monoclinic NiHfSe4 [No. 10] by ML-HSE06 → estimated energy band gap 0.00 eV
monoclinic Ac2Y3Ga3O12 [No. 8] by ML-HSE06 → estimated energy band gap 5.15 eV
hexagonal CsAlF4 [No. 189] by ML-HSE06 → estimated energy band gap 9.41 eV
trigonal Ba2SrBi2 [No. 164] by ML-HSE06 → estimated energy band gap 0.56 eV
cubic TiAuSi [No. 216] by ML-HSE06 → estimated energy band gap 0.05 eV
trigonal InSiS3 [No. 162] by ML-HSE06 with spin-orbit coupling → estimated energy band gap 2.15 eV
BeNiGeO(PO4)2 [C2] by ML-HSE06 → estimated energy band gap 5.43 eV
tetragonal BaLa2Mn2O7 [No. 139] by ML-HSE06 → estimated energy band gap 0.00 eV
monoclinic Ba2MgPtO6 [No. 14] by ML-HSE06 → estimated energy band gap 0.14 eV
triclinic ZrSn7N8 [No. 2] by ML-HSE06 → estimated energy band gap 1.07 eV
monoclinic SnBr4 [No. 13] by ML-HSE06 → estimated energy band gap 3.42 eV
trigonal LaMgAl3Te3S4 [No. 164] by ML-HSE06+D3 → estimated energy band gap 2.79 eV